According to ML-r²SCAN+rVV10, orthorhombic HgS3Se3Zn5 in Pmm2, no. 25 has a mean κ_lat at room temperature with no phonon–isotope scattering (r2SCAN phonon BTE) of 3.9 W/mK.

According to ML-r²SCAN, Rb2AgAsS4 in Fddd (at 300 K) has a kL (no isotope scattering) of 0.37 W/mK.

At the ML-r²SCAN+rVV10 level, SrMg2Sb2 in P-3m1 (at 300 K) shows a kL (no isotope scattering) of 7.6 W/mK.

According to ML-r²SCAN, orthorhombic Ca3InN3 in Pnma, no. 62 (T = 300 K) has a kL (no isotope scattering) of 3.7 W/mK.

At the ML-r²SCAN level, monoclinic MgNb2O4 in Cc, no. 9 (T = 300 K) shows a kL (no isotope scattering) of 22.0 W/mK.

At the ML-r²SCAN+rVV10 level, Ca5Gd4Er6Te20 in P2/m (at 300 K) shows a kL (no isotope scattering) of 2.32 W/mK.

According to ML-r²SCAN, cubic Ca6S8Ti in Fm-3m, no. 225 has a mean κ_lat at room temperature with no phonon–isotope scattering (r2SCAN phonon BTE) of 5.2 W/mK.

At the ML-r²SCAN+rVV10 level, rhombohedral BiNaTe2 in R-3m, no. 166 (T = 300 K) shows a kL (no isotope scattering) of 1.36 W/mK.